tetragonal Ca15Zn2Cu3O20 (I-42m, #121) / ML-r2SCAN+U / highest magnetic moment on any atom: 0.65 Bohr magnetons
orthorhombic Sr7YBi2As6 (Imm2, #44) / ML-r2SCAN+rVV10 / electronic density of states at the Fermi level N(EF): 0.261 per eV per atom
orthorhombic Na2TlZn(SCN)5 (Pmn2_1, #31) / ML-r2SCAN + SOC / band gap Eg including spin-orbit coupling (r2SCAN): 3.18 eV
tetragonal Co4PdS4 (I-42m, #121) / ML-DFT-r2SCAN / volume-normalised absorption cross-section of a small spherical particle in water over 400–700 nm: 21.9 μm²/μm³
hexagonal SrScAl5Zn5Cu2 (P6_3mc, #186) / ML-DFT-r2SCAN / ε2 at 2 eV excluding the intraband (Drude) term: 31.9
Sr4Nb3In3O16 (C2), P on O's site / ML-DFT-HSE06 (remark: further charges may be stable) / charge-state transition level (0/1−) under the CBM: 1.98 eV
MnAl2Sb2(VO4)6 (R-3) / ML-r2SCAN+U / me* along c: 10.5 m₀
monoclinic Pb2InGaTe5 (P2_1/c, #14) / ML-r2SCAN+rVV10 shifted to the HSE06 gap / optical constant n at 589 nm: 4.53
CeThInRhC (P4/mmm) / ML-DFT-r2SCAN / ε2 at 2 eV excluding the intraband (Drude) term: 17.9
tetragonal ZrPd6Sb (P4/mmm, #123) / ML-DFT-r2SCAN / mean imaginary part of the interband dielectric function from 800 to 2500 nm: 32.6
Li2BiPaO6 (R-3) / ML-DFT-r2SCAN / estimated min. direct gap (incl. SOC): 2.48 eV
monoclinic Yb4TcRu11B8 (C2/m, #12) / ML-DFT-r2SCAN / magnetization: 0.053 T